Machine-learning estimates, not calculations

According to ML-predicted r2SCAN+rVV10, RbF (100) [Fm3̄m] on Cu₂CdSnTe₄ (001) [I4̄2m] has a work of separation of 0.26 J/m².
According to ML-predicted r2SCAN+rVV10, FeNi₃ (111) [Pm3̄m] on Ag₂F (101̄0) [P3̄m1] has a work of separation of 2.02 J/m².
At the ML-predicted r2SCAN+rVV10 level, AgInO₂ (011̄2) [R3̄m] on CaTe (100) [Fm3̄m] shows a work of separation of 0.9 J/m².
At the ML-predicted r2SCAN+rVV10 level, ScSe (100) [Fm3̄m] on MoC (112̄0) [P6̄m2] shows a work of separation of 2.24 J/m².
According to ML-predicted r2SCAN+rVV10, Ta₂Ni (110) [I4/mcm] on Sr (0001) [P6₃/mmc] has a work of separation of 2.26 J/m².
According to ML-predicted r2SCAN+rVV10, YGe₃ (001) [Cmcm] on TiSi₂ (021) [Cmcm] has a work of separation of 1.85 J/m².
According to ML-predicted r2SCAN+rVV10, Cmcm ScGe(001) on Pm-3n V3Sn(100) has a work of separation of 3.36 J/m².
At the ML-predicted r2SCAN+rVV10 level, B₆P (101̄1) [R3̄m] on CsAu (110) [Pm3̄m] shows a work of separation of 1.13 J/m².
According to ML-predicted r2SCAN+rVV10, Zn (0001) [P6₃/mmc] on Li₂CeP₂ (0001) [P3̄m1] (remark: this method failed a lab check: work of separation) has a work of separation of 0.85 J/m².
According to ML-predicted r2SCAN+rVV10, Mg (101̄0) [P6₃/mmc] on Ir (100) [Fm3̄m] has a work of separation of 4.51 J/m².
At the ML-predicted r2SCAN+rVV10 level, Nd₂O₂Se (0001) [P3̄m1] on BeS (111)B [F4̄3m] shows a work of separation of 1.32 J/m².
According to ML-predicted r2SCAN+rVV10, CuAu₃ (100) [Pm3̄m] on CoAl₂O₄ (100) [Fd3̄m] (remark: this method failed a lab check: work of separation) has a work of separation of 1.85 J/m².
At the ML-predicted r2SCAN+rVV10 level, Pd₃Sn (100) [Pm3̄m] on NbAs (001) [I4₁md] shows a work of separation of 4.38 J/m².
At the ML-predicted r2SCAN+rVV10 level, Zn₂SiO₄ (112̄0) [R3̄] on Ge₂As₂Te₅ (0001) [P3̄m1] shows a work of separation of 0.45 J/m².
According to ML-predicted r2SCAN+rVV10, Ti (0001) [P6₃/mmc] on Pd₂Si (0001) [P6̄2m] has a work of separation of 4.15 J/m².
At the ML-predicted r2SCAN+rVV10 level, a Zn (0001)/TiO₂ (101) (anatase type) stack (remark: this method failed a lab check: a work of adhesion's change between two substrates) shows a work of separation of 0.57 J/m².
At the ML-predicted r2SCAN+rVV10 level, Im-3m Li(110) on Pm-3m FeNi3(111) shows a work of separation of 2.31 J/m².
According to ML-predicted r2SCAN+rVV10, PbZrO₃ (100) [Pbam] on Ca₃BiN (110) [Pm3̄m] has a work of separation of 2.12 J/m².
According to ML-predicted r2SCAN+rVV10, F-43m GaSb(111)A on R-3m Bi2Te2Se(0001) has a work of separation of 0.4 J/m².
At the ML-predicted r2SCAN+rVV10 level, P-3m1 SrMg2Sb2(0001) on I4/mcm TlSe(100) shows a work of separation of 0.56 J/m².
According to ML-predicted r2SCAN+rVV10, HgIn (101̄4) [R3̄m] on Nb₂GaC (0001) [P6₃/mmc] has a work of separation of 2.88 J/m².
At the ML-predicted r2SCAN+rVV10 level, YSF (101̄0) [P6₃/mmc] on NaCl (110) [Fm3̄m] shows a work of separation of 0.55 J/m².
According to ML-predicted r2SCAN+rVV10, NbN (100) [Fm3̄m] on BaAg₂ (121) [Imma] has a work of separation of 1.18 J/m².
At the ML-predicted r2SCAN+rVV10 level, Cu₂GeTe₃ (010) [Imm2] on InS (010) [Pnnm] (remark: this method failed a lab check: work of separation) shows a work of separation of 0.56 J/m².
According to ML-predicted r2SCAN+rVV10, Im-3m Li(100) on Pn-3m SiC2N4(100) (remark: this method failed a lab check: work of separation) has a work of separation of 1.92 J/m².
At the ML-predicted r2SCAN+rVV10 level, LaGaO₃ (110) [Pnma] on MoS₂ (0001) [P6₃/mmc] shows a work of separation of 0.37 J/m².
At the ML-predicted r2SCAN+rVV10 level, Cmce LaOS(111) on Fm-3m CdO(100) shows a work of separation of 0.79 J/m².
According to ML-predicted r2SCAN+rVV10, Ni₃Ge (100) [Pm3̄m] on MgAl₂O₄ (100) [Fd3̄m] (remark: this method failed a lab check: work of separation) has a work of separation of 1.97 J/m².
According to ML-predicted r2SCAN+rVV10, WB₂ (0001) [P6₃/mmc] on Nb₄N₅ (100) [I4/m] has a work of separation of 3.6 J/m².
According to ML-predicted r2SCAN+rVV10, a Ni (001)/B-terminated rhombohedral MoB2-type MoB₂ (0001) stack (remark: this method has passed no lab check, and failed one on pairs that react) has a work of separation of 4.83 J/m².
At the ML-predicted r2SCAN+rVV10 level, HfRu (110) [Pm3̄m] on C (110) [Fd3̄m] (remark: this method failed a lab check: work of separation) shows a work of separation of 4.9 J/m².
According to ML-predicted r2SCAN+rVV10, Co (100) [Fm3̄m] on LuNbO₄ (110) [C2/c] (remark: this method failed a lab check: work of separation) has a work of separation of 1.03 J/m².